Values estimated by a neural network for real and hypothetical materials (not simulated directly).

When Al18GdB5N24 [P1] is calculated with ML-DFT-r2SCAN, the formation energy from the elements is -1.40 eV/atom. We ran ML-DFT-HSE06 on K3Ba3MgZn2In3O12 [Imm2] and found that its predicted band gap E_g is 2.75 eV. We ran an ML model of an optimally tuned hybrid with spin-orbit coupling on LiPH2S2 [C2/m] and found that its predicted band gap E_g is 5.17 eV. When RhNi5Al2 [Amm2] is calculated with ML-DFT-r2SCAN, the modulus of rigidity is 91 GPa.